{"formula": "Cu2GaAlS4", "sg": "I-4", "xc": "ML-r²SCAN", "valence-band hole effective mass [mₑ]": 1.25}
{"formula": "MgScIn2GaTe3Se4", "sg": "Pc", "case": "Ga_In + In_Ga antisite pair, charge: 0", "xc": "ML-r2SCAN+rVV10", "defect formation energy E_form of a closely spaced antisite pair [eV]": -0.04}
{"formula": "Y (0001)/1L PtSe2", "xc": "ML-r2SCAN+rVV10", "unrelaxed work of adhesion [J/m²]": 3.20}
{"formula": "SrNd2Ga2O7", "sg": "Cc", "xc": "ML-HSE", "remark": "4f levels left out", "predicted bandgap energy [eV]": 5.21}
{"formula": "Mg2MnPt4Sb", "sg": "R-3m", "xc": "ML-r²SCAN", "intraband plasma frequency [eV]": 4.94}
{"formula": "Yb2Si2O7", "sg": "Fd-3m", "xc": "ML-HSE", "high-frequency dielectric constant ε∞": 3.65}
{"formula": "Tl2In4Mg3Sc4S16", "sg": "I-42d", "case": "temperature: 300", "xc": "ML-r²SCAN", "κL (avg., isotopically pure, 300 K, r2SCAN-BTE) [W/m-K]": 0.63}
{"formula": "bilayer Hg3AsS4Br", "xc": "ML-r2SCAN+rVV10", "remark": "this method failed a lab check", "interlayer separation energy [J/m²]": 0.386}